Within ML-r2SCAN meta-GGA, Sr2Zn3O5 (C2/m) is found to have a cohesive energy of the solid of 4.36 eV per atom.
tetragonal As<sub>4</sub>WCo<sub>5</sub> (P4/mmm, #123) was studied in ML-r2SCAN meta-GGA, where its cohesive energy of the solid equals 4.31 eV per atom.
Ca5Sn2P6 (Pbam) was studied in ML-r2SCAN meta-GGA, where its cohesive energy of the solid equals 3.86 eV per atom.
hexagonal Pr<sub>2</sub>PdAl<sub>2</sub> (P6<sub>3</sub>/mmc, #194) was studied in ML-r2SCAN meta-GGA, where its cohesive energy of the solid equals 4.49 eV per atom.
Within ML-r2SCAN meta-GGA, monoclinic Al<sub>10</sub>FeCo<sub>8</sub>Rh (Pc, #7) is found to have a cohesive energy of the solid of 4.67 eV per atom.
monoclinic SbPtNbO<sub>6</sub> (P2<sub>1</sub>/m, #11) was studied in ML-r2SCAN meta-GGA, where its cohesive energy of the solid equals 5.27 eV per atom.
CrFeNi4Al2 (P4/mmm) was studied in ML-r2SCAN meta-GGA, where its cohesive energy of the solid equals 4.59 eV per atom.
YbScTe2P2 (C2/c) was studied in ML-r2SCAN meta-GGA, where its cohesive energy of the solid equals 4.02 eV per atom.